crystal  theory  remark  estimated band gap energy by the Tauc method [eV]
a-Si0.63B0.26Zn0.11O1.76  ML-r2SCAN with HSE06's shift  a learned potential made the glass; this method failed a lab check  6.14